| formula | method | remark | estimated Tauc band gap [eV] |
|---|---|---|---|
| amorphous Ti59Y41 oxide | ML-r2SCAN with HSE06's shift | a learned potential made the glass; this method failed a lab check | 4.3 |
| Nb0.76Zr0.24O2.38 glass | ML-r2SCAN with HSE06's shift | a learned potential made the glass; this method failed a lab check | 4.2 |
| Ba0.95Sc0.05O1.025 glass | ML-r2SCAN with HSE06's shift | a learned potential made the glass; this method failed a lab check | 3.5 |
| HfScAlBOxNy glass (Hf:Sc:Al:B = 34:32:21:13, O:N = 75:25) | ML-r2SCAN with HSE06's shift | a learned potential made the glass; this method failed a lab check | 4.1 |
| Sn0.08Te0.92 glass | ML-r2SCAN with HSE06's shift | a learned potential made the glass; this method failed a lab check | 0.3 |
| Y0.97Zr0.03O1.515 glass | ML-r2SCAN with HSE06's shift | a learned potential made the glass; this method failed a lab check | 5.2 |
| amorphous Al72Te28 oxynitride with 50% N | ML-r2SCAN with HSE06's shift | a learned potential made the glass; this method failed a lab check | 3.2 |
| Hf0.98Si0.02O2 glass | ML-r2SCAN with HSE06's shift | a learned potential made the glass; this method failed a lab check | 5.5 |
| Si0.8Ta0.16Na0.04O2.02 glass | ML-r2SCAN with HSE06's shift | a learned potential made the glass; this method failed a lab check | 5.5 |
| amorphous Al54Si46 oxide | ML-r2SCAN with HSE06's shift | a learned potential made the glass; this method failed a lab check | 6.2 |
| Sn0.45Zn0.3Al0.21Ga0.04O1.575 glass | ML-r2SCAN with HSE06's shift | a learned potential made the glass; this method failed a lab check | 2.6 |
| amorphous Fe48Si47Ba5 oxide | ML-r2SCAN with HSE06's shift | a learned potential made the glass; this method failed a lab check | 4.5 |
| Al0.57Ti0.3Hf0.13O1.715 glass | ML-r2SCAN with HSE06's shift | a learned potential made the glass; this method failed a lab check | 4.3 |
| Sb0.3Te0.42Se0.28 glass | ML-r2SCAN with HSE06's shift | a learned potential made the glass; this method failed a lab check | 0.8 |
| Pb0.48Al0.43B0.09O1.26 glass | ML-r2SCAN with HSE06's shift | a learned potential made the glass; this method failed a lab check | 3.3 |
| SrTiOxNy glass (Sr:Ti = 50:50, O:N = 92:8) | ML-r2SCAN with HSE06's shift | a learned potential made the glass; this method failed a lab check | 4.2 |
| Mg0.58Si0.31Zr0.11O1.42 glass | ML-r2SCAN with HSE06's shift | a learned potential made the glass; this method failed a lab check | 5.6 |
| Bi0.54Nb0.46O1.96 glass | ML-r2SCAN with HSE06's shift | a learned potential made the glass; this method failed a lab check | 3.7 |
| Ge0.18Sb0.22Te0.34S0.26 glass | ML-r2SCAN with HSE06's shift | a learned potential made the glass; this method failed a lab check | 0.9 |
| B0.6La0.4O1.5 glass | ML-r2SCAN with HSE06's shift | a learned potential made the glass; this method failed a lab check | 6.3 |
| GeHfOxNy glass (Ge:Hf = 56:44, O:N = 74:26) | ML-r2SCAN with HSE06's shift | a learned potential made the glass; this method failed a lab check | 3.8 |
| amorphous Hf47Nb21Ge19Ti13 oxide | ML-r2SCAN with HSE06's shift | a learned potential made the glass; this method failed a lab check | 4.4 |
| Si0.46Hf0.3B0.24O1.88 glass | ML-r2SCAN with HSE06's shift | a learned potential made the glass; this method failed a lab check | 6.2 |
| amorphous Si51Te49 oxide | ML-r2SCAN with HSE06's shift | a learned potential made the glass; this method failed a lab check | 3.8 |